Estimated by a model fitted to DFT

LiZnP(110) deposited on Ge(110) / ML-predicted r²SCAN+rVV10 / interfacial work of separation 1.78 J/m²
Fd-3m ZrW2(110) on Im-3m Cr(111) / ML-predicted r²SCAN+rVV10 / interfacial work of separation 4.71 J/m²
interface between Ba(110) and Ni₂B(101) / ML-predicted r²SCAN+rVV10 (remark: this method has passed no lab check, and failed one on pairs that react) / interfacial work of separation 2.48 J/m²
interface between RuAl(110) and LiCl(001) / ML-predicted r²SCAN+rVV10 (remark: this method failed a lab check: a work of adhesion's change between two substrates) / interfacial work of separation 0.47 J/m²
interface between Pt(001) and B-terminated NbB₂(0001) / ML-predicted r²SCAN+rVV10 (remark: this method has passed no lab check, and failed one on pairs that react) / interfacial work of separation 4.66 J/m²
Pm-3m HoTl(100) on I4/m Zr5Te4(100) / ML-predicted r²SCAN+rVV10 / interfacial work of separation 1.64 J/m²
Pm-3m ScAl3(100) on Pa-3 RuTe2(100) / ML-predicted r²SCAN+rVV10 (remark: this method failed a lab check: work of separation) / interfacial work of separation 1.54 J/m²
Fe(100) deposited on polar orthorhombic ZrO₂(110) / ML-predicted r²SCAN+rVV10 (remark: this method failed a lab check: work of separation) / interfacial work of separation 1.67 J/m²
ScAl₃(110) deposited on Cu₃TaTe₄(100) / ML-predicted r²SCAN+rVV10 (remark: this method failed a lab check: work of separation) / interfacial work of separation 1.21 J/m²
Pm-3m LiTl(110) on P6/mmm YB2(10-11) / ML-predicted r²SCAN+rVV10 / interfacial work of separation 1.82 J/m²
W₅Si₃(101) deposited on CdAs₂(110) / ML-predicted r²SCAN+rVV10 (remark: this method failed a lab check: work of separation) / interfacial work of separation 1.77 J/m²
Fe(100) deposited on Ta(111) / ML-predicted r²SCAN+rVV10 / interfacial work of separation 4.64 J/m²
Hf₅Al₃N(101̄0) deposited on Ti₃AlN(110) / ML-predicted r²SCAN+rVV10 / interfacial work of separation 3.69 J/m²
P-3m1 Nd2O3(0001) on R-3m RbHoO2(0001) / ML-predicted r²SCAN+rVV10 / interfacial work of separation 0.21 J/m²
interface between Cd(0001) and Sc-terminated ScB₂(112̄1) / ML-predicted r²SCAN+rVV10 (remark: this method has passed no lab check, and failed one on pairs that react) / interfacial work of separation 1.55 J/m²
BaPd(010) deposited on Ag(100) / ML-predicted r²SCAN+rVV10 / interfacial work of separation 1.17 J/m²